Estimates, from a fitted model

# ML-estimated band-gap energy [electronvolts]; ML-estimated enthalpy of formation ΔH_f [eV per atom]
VTlSe4 | 1.0, -0.46
Tm2MnZnO6 (P21/c) | 2.2, -2.96
Dy(GaS2)3 | 2.8, -1.29
Al0.95Hg0.05Sb0.89Te0.11 | 1.4, -0.28
Ag0.9Na0.1GaO2 | 2.9, -1.50
P2RbZn2 | 1.3, -0.50
Lu0.33Nd0.67VO4 | 3.5, -3.14
Cs2ZrAg2S4 | 2.8, -1.23
MnGa2FePO8 | 2.5, -2.21
CuEr2Co3S5 | 0.9, -1.20
H3CaMnN3 | 2.0, -0.50
SrReH9 | 3.7, -0.22
Tl5Hg6BTe8Se3 | 0.78, -0.21
Ba3Ta2Zn0.96Cd0.04O9 | 4.3, -3.15
Sr2Hf0.8Zr0.2Se4 (Ama2, No. 40) | 1.6, -1.94
Li2Ga2SiS6 | 4.1, -1.13
Na0.2La0.8S2 | 2.4, -1.85
Cu2Nd2Se2O3 | 1.6, -2.18
Sr2.82Ca0.18N2 | 1.3, -0.73
Tm2InCuSe4 | 1.4, -1.37
FeBi(SO3)3 | 2.6, -1.41
Sn2BiSe2I3 | 1.3, -0.39
BeP0.1O0.9 | 6.2, -2.81
NaInTe2O5.4S0.6 | 3.4, -1.44
Sn3Sb4Se9 | 0.73, -0.35
Li2CuSn3S8 | 1.2, -0.74
La8Sb2O15 | 3.6, -3.28
RbTl2PS4 (I-4, No. 82) | 2.6, -0.68
SrEr2NiO5 | 2.6, -3.14
Nb2Na3CuSe12 | 1.3, -0.71
La2CdO4 | 3.9, -3.02
Ag2S3Zn2 (C2/c, No. 15) | 2.1, -0.56